Predictions of a model fitted to DFT for materials that may not exist:

When tetragonal YHf7Rh8 (space group P4/mmm, #123) is calculated with ML-r²SCAN, the bulk modulus K is 170 GPa. We ran ML-HSE06 + spin-orbit coupling on Zn0.3125Cd0.6875Te/CdTe on Zn0.1875Cd0.8125Te(001) (remark: this method failed a lab check) and found that its VBO (first layer − the second layer) is 0.00 eV. We ran ML-r2SCAN+U+rVV10 on trigonal Rb3Mg2MnCl9 (space group P-3m1, #164) and found that its hole effective mass is 2.81 m_0. We ran ML-r2SCAN+rVV10 on monoclinic In4GeS4 (space group Cc, #9) and found that its hole effective mass is 0.98 m_0. When orthorhombic Pd4PbSb3 (space group Imm2, #44) is calculated with ML-r²SCAN, the shear modulus G is 29.2 GPa. We ran ML-r2SCAN+rVV10 with HSE06 band edges on monolayer BiOBr supported on Cu(111) (remark: this method failed a lab check) and found that its electron injection barrier is -0.41 eV. When NbN(110) with a Pt(111) overlayer is calculated with ML-r2SCAN+rVV10 (remark: this method failed a lab check), the work of separation is 4.00 J m⁻². When ScNb4Se4 (space group C2/m) is calculated with ML-r2SCAN+rVV10, the estimated E_gap is 0.00 eV.